# Properties predicted by machine learning for materials that may not exist (not first-principles results)

| Crystal | Symmetry | Theory | Bulk modulus [GPa] |
|---|---|---|---|
| K3MgTa2Tl4Pd13 | P3 | ML-DFT-r2SCAN | 36 |
| Mg₄Ge₄Ir₅Pt₁₅ | P6/mmm | ML-DFT-r2SCAN | 209 |
| BaIn₂Sn₄ | Cmmm | ML-DFT-r2SCAN | 39 |
| Mg₁₅Al₂Se₇S₁₁ | P3m1 | ML-DFT-r2SCAN | 55 |
| Fr2BaTl2MoF10 | C2/c | ML-r2SCAN+U | 28 |
| Ta₄CoNiAs₂ | Pm | ML-DFT-r2SCAN | 218 |
| Na₆Li₂Sn₅MnW₆O₂₈ | Cm | ML-r2SCAN+U | 74 |
| CuAl₃PN₅ | P4̄2₁m | ML-r2SCAN+rVV10 | 221 |
| Y₂AgAu | Fm3̄m | ML-DFT-r2SCAN | 85 |
| ScSrTi | P4/nmm | ML-DFT-r2SCAN | 31 |
| KRb₂Mn₂CrCl₁₁ | I4̄ | ML-r2SCAN+U+rVV10 | 22 |
| Mg₃ZrTi₂Si₄Sb₆ | P1̄ | ML-DFT-r2SCAN | 75 |
| Cs₆Nd₂Y₆O₁₅ | P1̄ | ML-r2SCAN+rVV10 | 79 |
| Hf13Sn8N7 | R-3m | ML-DFT-r2SCAN | 132 |
| CdNi₃Ag₂P₄O₁₆ | P3̄1m | ML-DFT-r2SCAN | 119 |
| V₂Fe₃Ni₃ | R3m | ML-DFT-r2SCAN | 177 |
| ReRuTiB6 | Ama2 | ML-DFT-r2SCAN | 307 |
| GaCo₁₈Ni₂₁Pt₁₄ | Cm | ML-DFT-r2SCAN | 223 |
| Ge₄MoRuB₂N₂ | P1 | ML-DFT-r2SCAN | 178 |
| Ti₃CN₂ | P3̄m1 | ML-DFT-PBEsol | 292 |
| TiGaW₂S₃O₄ | C2/c | ML-r2SCAN+U | 70 |
| FePtVO₆ | Pmma | ML-r2SCAN+U | 215 |
| Ba₆Ta₂O₁₁ | P1 | ML-DFT-r2SCAN | 87 |
| Y3Zn2Ni6Sn | I-42m | ML-r2SCAN+rVV10 | 118 |